Surrogate-model predictions (not simulated directly).

According to ML-r²SCAN, IrTe2 on AlN(000-1) has an interface energy of 2.05 J/m².

According to ML-r²SCAN, zinc oxide (0001̄) with a titanium aluminum carbide 312 overlayer has an interface energy of -4.75 J/m².

According to ML-r²SCAN, InGaAs₂(001) with a niobium trialuminide overlayer has an interface energy of 1.13 J/m².

According to ML-r²SCAN, zinc selenide (110) with an erbium bismuthide overlayer has an interface energy of -0.78 J/m².